Estimated by a model fitted to DFT

Within estimated r²SCAN+rVV10, Ba₂In₂O₅(100) (Ima2) with a NbN(100) (Fm-3m) overlayer (remark: this method failed a lab check: work of separation) is found to have a work of interfacial separation of 2.44 J m⁻². CaMg₂As₂(10-11) (P-3m1) with a Ti₃O(10-11) (P-31c) overlayer was studied in estimated r²SCAN+rVV10 (remark: this method failed a lab check: work of separation), where its work of interfacial separation equals 1.77 J m⁻². Cr₂AlC(0001) (P6₃/mmc) with a TmAu(100) (Pm-3m) overlayer was studied in estimated r²SCAN+rVV10, where its work of interfacial separation equals 3.51 J m⁻². Within estimated r²SCAN+rVV10, CdS(11-20) (P6₃mc) with a LiPd(10-10) (P-6m2) overlayer (remark: this method failed a lab check: work of separation) is found to have a work of interfacial separation of 1.55 J m⁻². Within estimated r²SCAN+rVV10, LiPb(11-20) (R-3m) with an YCu₅(0001) (P6/mmm) overlayer is found to have a work of interfacial separation of 1.83 J m⁻². Within estimated r²SCAN+rVV10, ZrO₂(100) (P4₂/nmc) with a TaB₂(10-11) (P6/mmm) overlayer (remark: this method failed a lab check: work of separation) is found to have a work of interfacial separation of 1.6 J m⁻². P4/mmm NbIr(101) on Cmcm V2B3(111) was studied in estimated r²SCAN+rVV10, where its work of interfacial separation equals 4.71 J m⁻². Ca₄Bi₂O(001) (I4/mmm) with a Nb₅Se₄(110) (I4/m) overlayer was studied in estimated r²SCAN+rVV10 (remark: this method failed a lab check: work of separation), where its work of interfacial separation equals 0.61 J m⁻². Within estimated r²SCAN+rVV10, Pd(110) (Fm-3m) with an Au(100) (Fm-3m) overlayer is found to have a work of interfacial separation of 2.99 J m⁻². Te₂SO₇(110) (Pmn2₁) with a Mo₃B₂(110) (P4/mbm) overlayer was studied in estimated r²SCAN+rVV10 (remark: this method failed a lab check: work of separation), where its work of interfacial separation equals 2.44 J m⁻². Within estimated r²SCAN+rVV10, Co₂MnSi(110) (Fm-3m) with a MoO₂(101) (P4₂/mnm) overlayer is found to have a work of interfacial separation of 2.1 J m⁻². Within estimated r²SCAN+rVV10, MgNb₂O₆(010) (Pbcn) with an Ag(111) (Fm-3m) overlayer (remark: this method failed a lab check: work of separation) is found to have a work of interfacial separation of 0.75 J m⁻².